Surrogate-model predictions

According to ML-predicted HSE06, the Ag-on-Hf substitution and the H_i defect side by side in monoclinic HfO2 (space group P21/c) has a binding energy in the neutral charge state of 5.42 eV.
At the estimated HSE06 level, Cl on C's site next to interstitial Cr in 4H-SiC (remark: shallow levels aren't counted) shows a +3/+2 thermodynamic level (from VBM) of 1.2 eV.